hexagonal ErGaO3(21-30) slab, from the bulk band edges / ML-r2SCAN (remark: 4f levels left out) / ionization potential 6.3 eV
RaSrTa2O7 (Immm), (001) surface, from the bulk band edges / ML-HSE06 / ionization potential 5.1 eV
Mg15Ge2Te7Se5S7 (P3m1), (20-21) surface, from the bulk band edges / ML-HSE06 / ionization potential 5.5 eV
Ba2ZrOSe3(011) slab (Immm), from the bulk band edges / ML-r2SCAN / ionization potential 4.6 eV
Pr2MoO6(112) slab (I4_1/acd), from the bulk band edges / ML-HSE06 (remark: 4f levels left out) / ionization potential 6.7 eV
AgMgF3(11-23) slab (R-3), from the bulk band edges / ML-HSE06 / ionization potential 7.8 eV
NaU3O5S3 (P-62m), (11-21) surface, from the bulk band edges / ML-r2SCAN / ionization potential 5.0 eV
Ba2NbWN5(130) slab (Cmc2_1), from the bulk band edges / ML-r2SCAN / ionization potential 4.0 eV
BeSi2Sb2(103) slab (I-4), from the bulk band edges / ML-HSE06 / ionization potential 4.9 eV
Ag2HgGeS4(110) slab (Pna2_1), from the bulk band edges / ML-HSE06 / ionization potential 6.3 eV
CaGe2F6(011) slab (P-1), from the bulk band edges / ML-r²SCAN+rVV10 / ionization potential 6.8 eV
Sr4Ti2PtO10(210) slab (P4mm), from the bulk band edges / ML-r2SCAN / ionization potential 4.8 eV
BaMn3O6(001) slab (C2), from the bulk band edges / ML-r2SCAN / ionization potential 2.4 eV
CuInHfS3 (P21/m), (100) surface, from the bulk band edges / ML-r²SCAN+rVV10 / ionization potential 4.6 eV
ScCsS2 (C2), (11-1) surface, from the bulk band edges / ML-HSE06 / ionization potential 5.4 eV
TiS2(0001) slab (R-3m), from the bulk band edges / ML-HSE06 / ionization potential 6.2 eV
AuCrF7(011) slab (P-1), from the bulk band edges / ML-r²SCAN+U / ionization potential 9.2 eV
LiSiAsSe(001) slab (P-1), from the bulk band edges / ML-r2SCAN / ionization potential 5.3 eV
K3BAs2(10-1) slab (C2/c), from the bulk band edges / ML-HSE06 / ionization potential 3.3 eV
C3H3LiMnO6 (P213), (110) surface, from the bulk band edges / ML-r²SCAN+U / ionization potential 6.2 eV
SrZn(CO3)F2(10-12) slab (P6_3/m), from the bulk band edges / ML-r2SCAN / ionization potential 7.7 eV
BaGa2O4(010) slab (P2_1/c), from the bulk band edges / ML-r2SCAN / ionization potential 6.6 eV
Ca2ScTa2NO7(120) slab (P2/m), from the bulk band edges / ML-r2SCAN / ionization potential 5.3 eV
SrTe2(102) slab (I4/mcm), from the bulk band edges / ML-r²SCAN+rVV10 / ionization potential 4.1 eV